Machine-learning estimates, not calculations

Calculations on Im-3m Fe(100) on Imma NiFe2O4(100) [spinel (110)] with ML-estimated r2SCAN+rVV10 (remark: this method failed a lab check: work of separation) yield a work of separation of 1.77 J/m².

With ML-estimated r2SCAN+rVV10, we obtain for hexagonal MoP (10-10) with a cubic HoTe (100) overlayer a work of separation of 1.67 J/m².

With ML-estimated r2SCAN+rVV10, we obtain for R-3 ZnPdF6(01-12) on P3221 SiO2(10-10) a work of separation of 2.82 J/m².

Calculations on P6/mmm TaB2(10-12) on F-43m InAs(100) with ML-estimated r2SCAN+rVV10 (remark: this method failed a lab check: work of separation) yield a work of separation of 2.61 J/m².

With ML-estimated r2SCAN+rVV10, we obtain for B2 TlCl (110) with a cubic V₃Si (110) overlayer (remark: this method failed a lab check: work of separation) a work of separation of 1.55 J/m².

Calculations on hexagonal AuSn (10-10) with a tetragonal NbRu (110) overlayer with ML-estimated r2SCAN+rVV10 yield a work of separation of 2.77 J/m².

With ML-estimated r2SCAN+rVV10, we obtain for trigonal CaZn₂As₂ (10-11) with a cubic SrTl (110) overlayer (remark: this method failed a lab check: work of separation) a work of separation of 0.85 J/m².

Calculations on cubic BaF₂ (111) with a cubic ZrRh₃ (110) overlayer with ML-estimated r2SCAN+rVV10 (remark: this method failed a lab check: work of separation) yield a work of separation of 1.06 J/m².